Approximate values from a learned model for possibly hypothetical materials (not simulated directly)

Calculations on triclinic B₂₀CoH₂₀La₆O₁₀ [#2] with ML-r2SCAN+rVV10 yield a distance to the next valence band of its spin of 0.176 eV. With ML-r2SCAN+U, we obtain for rhombohedral NiO₄SbTl [#148] a distance to the next valence band of its spin of 0.121 eV. Calculations on tetragonal Cs₄Cu₃F₁₂Na [#139] with ML-r2SCAN meta-GGA yield a distance to the next valence band of its spin of 0.020 eV. Calculations on Ag4PdPuO6 [C2] with ML-r2SCAN meta-GGA yield a distance to the next valence band of its spin of 0.079 eV. With ML-r2SCAN meta-GGA, we obtain for monoclinic Ga₂O₁₇Pu₂Rb₁₂Zr [#8] a distance to the next valence band of its spin of 0.225 eV. Calculations on triclinic Cu₄Li₅MnO₁₀Pd [#1] with ML-r2SCAN+U yield a distance to the next valence band of its spin of 0.243 eV. With ML-r2SCAN+U, we obtain for tetragonal LiMgMoNiO₄ [#119] a distance to the next valence band of its spin of 0.030 eV. With ML-r2SCAN+rVV10, we obtain for monoclinic Br₂Gd₂Si [#13] a distance to the next valence band of its spin of 0.004 eV. With ML-r2SCAN meta-GGA, we obtain for orthorhombic CaCu₂Ge₂O₇ [#62] a distance to the next valence band of its spin of 0.000 eV. Calculations on triclinic HO₆Pb₂Pu [#1] with ML-r2SCAN meta-GGA yield a distance to the next valence band of its spin of 0.267 eV. Calculations on tetragonal Cl₅CsFr₂Mn [#140] with ML-r2SCAN+U+rVV10 yield a distance to the next valence band of its spin of 0.002 eV. With ML-r2SCAN+U, we obtain for triclinic CoO₅Sr₂Y [#2] a distance to the next valence band of its spin of 0.006 eV. With ML-r2SCAN+rVV10, we obtain for tetragonal Ba₂NpO₂Se₂ [#139] a distance to the next valence band of its spin of 0.046 eV. With ML-r2SCAN+U, we obtain for monoclinic CrInNb₄Ni₂O₁₈Sr₃ [#5] a distance to the next valence band of its spin of 0.019 eV. With ML-r2SCAN+rVV10, we obtain for cubic Br₆K₂PuRb [#225] a distance to the next valence band of its spin of 0.105 eV. Calculations on rhombohedral Ca₃IrMgO₆ [#167] with ML-r2SCAN meta-GGA yield a distance to the next valence band of its spin of 0.007 eV. With ML-r2SCAN+U, we obtain for cubic F₆FeH₈N₂Rb [#225] a distance to the next valence band of its spin of 0.007 eV. With ML-r2SCAN+U, we obtain for KZnFeF6 [P-31c] a distance to the next valence band of its spin of 0.000 eV. Calculations on monoclinic Bi₆CuK₇LaO₂₁Pb₃ [#12] with ML-r2SCAN meta-GGA yield a distance to the next valence band of its spin of 0.316 eV. Calculations on cubic Cl₆Cs₂MnSr [#225] with ML-r2SCAN+U+rVV10 yield a distance to the next valence band of its spin of 0.006 eV. With ML-r2SCAN+U+rVV10, we obtain for trigonal Br₂CoI₆VZr [#162] a distance to the next valence band of its spin of 0.006 eV. With ML-r2SCAN+U, we obtain for LiUGeO5 [C2/c] a distance to the next valence band of its spin of 0.989 eV. With ML-r2SCAN meta-GGA, we obtain for orthorhombic CrS₆Y₃ [#58] a distance to the next valence band of its spin of 0.020 eV. With ML-r2SCAN meta-GGA, we obtain for monoclinic Ga₄MoO₁₂Zn₃ [#11] a distance to the next valence band of its spin of 0.017 eV. Calculations on monoclinic AgBr₆MoRb [#5] with ML-r2SCAN+U+rVV10 yield a distance to the next valence band of its spin of 0.049 eV. With ML-r2SCAN+U, we obtain for monoclinic CrN₂O₇Rb [#13] a distance to the next valence band of its spin of 0.003 eV. Calculations on Rb6MnGa2Ni3Te10 [Fmm2] with ML-r2SCAN+rVV10 yield a distance to the next valence band of its spin of 0.031 eV. With ML-r2SCAN+U, we obtain for hexagonal CaFe₁₂O₁₉ [#194] a distance to the next valence band of its spin of 0.005 eV. Calculations on hexagonal IrLi₄O₆Zr [#187] with ML-r2SCAN meta-GGA yield a distance to the next valence band of its spin of 0.030 eV. With ML-r2SCAN+rVV10, we obtain for GdHBr2 [P63/mmc] a distance to the next valence band of its spin of 0.175 eV. With ML-r2SCAN+U, we obtain for Cd5Cr3O(TlO4)6 [C2/c] a distance to the next valence band of its spin of 0.009 eV. Calculations on triclinic MoO₈PbSe₂ [#2] with ML-r2SCAN+U yield a distance to the next valence band of its spin of 0.105 eV.